Output of a DFT surrogate for known or invented materials (not simulated directly):

ML-r2SCAN+rVV10 with HSE06 band edges gives a Se_I center in rubidium triiodide [Pnma] (remark: further charges may be stable) an E_CBM - E(0/−1) of 1.45 eV. ML-r2SCAN+rVV10 gives Sc₄ZnTe₃ [I4/mmm] a Fermi-level DOS including spin-orbit effects of 0.354 per eV per atom. ML-DFT (r2SCAN) gives U₂Tm₂S₇ [Cm] an electron effective mass along c of 4.2 m_0. ML-r2SCAN+rVV10 shifted to the HSE06 gap gives RuS₃F₈ [P1̄] a Δn(589 nm) of 0.37.